Estimated by a model fitted to DFT

Calculations on P6/mmm LaCu2(10-10) on R3m CsGeI3(11-20) with surrogate r2SCAN+rVV10 (remark: this method failed a lab check: work of separation) yield an interface separation energy of 1.58 J/m^2. Calculations on ZrTe(10-11) grown on CaAl4O7(100) with surrogate r2SCAN+rVV10 (remark: this method failed a lab check: work of separation) yield an interface separation energy of 1.12 J/m^2.